Output of a DFT surrogate for possibly hypothetical materials:

formula; symmetry; case; method; remark; result
Ho2NiO4; P42/ncm; 300 K; ML-r2SCAN+U; -; isotopically pure lattice thermal conductivity 4.1 W/m-K
Mg3WO6; I4/mmm; interstitial O; ML-r2SCAN with HSE06 band edges; further charges may be stable; charge-state transition level (0/−) referenced to the VBM 2.08 eV
ZnGa3Al3; R3; -; ML-r2SCAN meta-GGA; -; estimated energy band gap 0.00 eV
Y2Tc2O7; Fd-3m; -; ML-r2SCAN+U and HSE06; -; εs 19.5
yttrium(III) oxide (Y2O3); P-1; Y(i), defect formation energy minimized over growth conditions; ML-r2SCAN with HSE06 band edges; further charges may be stable; defect formation energy E^f for a mid-gap Fermi level -0.36 eV
YPd3(100)/AlGa3N4(010) [wurtzite (11-20)] interface; -; -; ML-r2SCAN+rVV10 with HSE06 band edges; this method failed a lab check; electron Schottky barrier 1.71 eV
BaFeAl2; Cmcm; (131) slab; ML-r2SCAN meta-GGA; -; workfunction 3.11 eV
LaCeS2F2; P4mm; (110) slab, from the bulk band edges; ML-HSE06 hybrid DFT; -; E_vac − E_VBM 5.02 eV
Tl5TiF9; Pmc21; Li(F); ML-r2SCAN with HSE06 band edges; further charges may be stable; charge-state transition level (0/−) referenced to the VBM 3.01 eV
RaHfS3; Pm-3m; -; ML-r2SCAN+rVV10; -; Tr(κL)/3 of the isotopically pure material at room temperature (BTE, r2SCAN functional) 3.5 W/m-K
HfTa4Ru5; P4/mmm; -; ML-r2SCAN meta-GGA; -; bulk modulus 249 GPa
Ge0.23As0.4Te0.37 glass; -; -; ML-r2SCAN with HSE06's shift; "a learned potential made the glass; this method failed a lab check"; estimated optical band gap (Tauc) 0.63 eV